Properties predicted by machine learning for real and hypothetical materials (not calculations):

indium gallium phosphide In2GaP3 (space group I-4m2), (1110) facet by an ML model of the study of adsorption in HSE06 (starting from r2SCAN's structures) -> energy of adsorption of OH from the Heyd–Scuseria–Ernzerhof (HSE06) functional 0.27 eV
ErZn3In2Ga3O12 (space group P21), N on O's site by ML-DD-RSH-CAM (remark: further charges may be stable; 4f levels left out) -> transition level ε(1−/0) measured from the VBM 3.01 eV
K2LiTiOF5 (space group I4mm) by ML-DFT-r2SCAN -> rigidity modulus 27.3 GPa
strontium (space group P63/mmc), As as a dilute alloying solute by ML-DFT-r2SCAN -> dissolution energy from the elemental solute -2.02 eV
barium nickel silicide Ba2Ni3Si5 (space group Ibam) by ML-r2SCAN, quasi-harmonic to first order -> r²SCAN orientation-averaged coefficient of linear thermal expansion at 300 K 13.9 ×10⁻⁶ K⁻¹
P-copper(I) tetrathiomolybdate(0 0 1) slab by ML-DFT-r2SCAN -> ionisation energy 5.82 eV
film of scandium monosilicide (001) on Zn2PN3(100) by ML-r2SCAN+rVV10 with HSE06 band edges (remark: this method failed a lab check) -> Ec − EF at the interface 1.89 eV
barium silver phosphide BaAgP (space group P63/mmc), missing barium atom (v(Ba)), defect formation energy minimized over growth conditions by ML-r2SCAN with HSE06 band edges (remark: further charges may be stable) -> defect formation energy with EF halfway between the VBM and CBM 0.75 eV
amorphous Si73B15P12 oxide by ML-r2SCAN+rVV10 (remark: a learned potential made the glass) -> Young's modulus of elasticity 55 GPa
Zn8Se7S (space group F-43m), chromium atom occupying a zinc lattice site (Cr(Zn)) by an ML model of the study of a defect (r2SCAN, against HSE06's band edges) (remark: further charges may be stable) -> formation energy of the defect with the Fermi level at mid-gap, under growth conditions that favour it 0.87 eV
nickel disilicide (110) contact to monolayer α-In2Se3 (tetrahedral indium down) by ML-r2SCAN+rVV10 with HSE06 band edges (remark: this method failed a lab check) -> Ec − EF at the interface 0.57 eV
gadolinium aluminum chromium fluoride Gd2AlCr2F15 (space group R-3c), (10-110) facet by ML-RPBE -> RPBE-calculated carbon adsorption energy ΔE_C* 4.25 eV
Fm-3m Cu(110) on Pmc21 AlInN2(100) [wurtzite (11-20)] by ML-r2SCAN+rVV10 with HSE06 band edges (remark: this method failed a lab check) -> Ec − EF at the interface 0.85 eV
Rh2Si contact on zinc oxide (0001) by ML-r2SCAN with HSE06 band edges (remark: this method failed a lab check) -> Ec − EF at the interface -0.45 eV
magnesium boride Mg3B20 (space group R3m), (0001) facet by ML-DFT-r2SCAN -> ionisation energy 4.51 eV
AgMg2GaS4 (space group Pmn21), (110) surface by ML-DFT-r2SCAN -> ionisation energy 6.17 eV
Ta-Nb-Ru compound Ta6NbRu3 (space group P21/m) by ML-DFT-r2SCAN -> estimated band gap Eg 0.00 eV
TiGeN2(1 3 2) slab (space group Pmmn) by ML-DFT-r2SCAN -> WF 4.43 eV
TiRh4Ga3 (space group P21/c) by ML-DFT-r2SCAN -> enthalpy of formation -0.80 eV per atom
copper mercury sulfide Cu2Hg3S4 (space group C2/c), (2 0 -1) facet, from the bulk band edges by ML-DFT-HSE06 -> ionisation energy 5.77 eV
Co with Se in solid solution (450 K) by ML-DFT-r2SCAN -> ΔG_seg at grain boundaries -0.82 eV
Ge2ZrN2 (space group P-3m1) by ML-r2SCAN+rVV10 -> bulk modulus K 119 GPa
barium lanthanum sulfide BaLa5S6 (space group C2/m) by ML-DFT-HSE06 -> estimated band gap Eg 0.00 eV
non-crystalline silicon titanium oxynitride (Ti/(Si+Ti) = 0.07, N/(N+O) = 0.17) by an ML model of a learned potential -> density ρ 2.41 g/cm^3
nickel disilicide (110) contact to monolayer palladium disulfide by ML-r2SCAN+rVV10 with HSE06 band edges (remark: this method failed a lab check) -> Ec − EF at the interface 0.68 eV
germanium carbide(10-10) slab (space group P63mc) by ML-DFT-r2SCAN -> ionisation energy 5.25 eV
non-crystalline gallium yttrium oxynitride (Y/(Ga+Y) = 0.05, N/(N+O) = 0.35) by an ML model of a learned potential -> density ρ 4.49 g/cm^3
lanthanum carbide LaC9 (space group P-62m) by ML-DFT-r2SCAN -> bare plasma frequency ωpl 4.92 eV
P6/mmm YSi2(10-11) on R-3 MgPSe3(0001) by ML-r2SCAN+rVV10 (remark: this method failed a lab check) -> work of separation per unit area 0.34 J m-2
C13H10N2O3 (space group P-1), neutral missing oxygen atom (v(O)), μ_O at the O-rich limit by ML-r2SCAN+rVV10 -> energy of formation 1.95 eV
iridium silicide Ir4Si3 (space group P4/mmm), (1 1 3) facet by ML-DFT-r2SCAN -> WF 5.08 eV
palladium(111) coating on FeB-structured titanium monosilicide (210) by ML-r2SCAN+rVV10 (remark: this method failed a lab check) -> interface separation energy 4.26 J m-2